1. a-La0.59Ta0.33Te0.05Zr0.03O1.87: ML-r²SCAN (remark: a learned potential made the glass) total dielectric constant (electronic + ionic) 22.3
2. amorphous Pt59B35Zr6 oxide: ML-r²SCAN (remark: a learned potential made the glass) total dielectric constant (electronic + ionic) 10.6
3. a-Zn0.78Ga0.13In0.09O1.11: ML-r²SCAN (remark: a learned potential made the glass) total dielectric constant (electronic + ionic) 12.6
4. amorphous Sn68Nb18Zn14 oxide: ML-r²SCAN (remark: a learned potential made the glass) total dielectric constant (electronic + ionic) 16.0
5. a-Se30Si38Te32: ML-r²SCAN (remark: a learned potential made the glass) total dielectric constant (electronic + ionic) 8.1
6. amorphous Al36Hf35Zr29 oxide: ML-r²SCAN (remark: a learned potential made the glass) total dielectric constant (electronic + ionic) 16.9
7. amorphous Ta54Mo33Nb13 oxide: ML-r²SCAN (remark: a learned potential made the glass) total dielectric constant (electronic + ionic) 18.1
8. amorphous Sn76Mg13As11 oxide: ML-r²SCAN (remark: a learned potential made the glass) total dielectric constant (electronic + ionic) 13.8
9. amorphous Mg46Hf45Si9 oxide: ML-r²SCAN (remark: a learned potential made the glass) total dielectric constant (electronic + ionic) 14.1
10. amorphous Ge33S31Te36: ML-r²SCAN (remark: a learned potential made the glass) total dielectric constant (electronic + ionic) 14.9
11. amorphous Hf62Pb38 oxide: ML-r²SCAN (remark: a learned potential made the glass) total dielectric constant (electronic + ionic) 21.0
12. a-Sr0.83Al0.1La0.07O1.085: ML-r²SCAN (remark: a learned potential made the glass) total dielectric constant (electronic + ionic) 14.2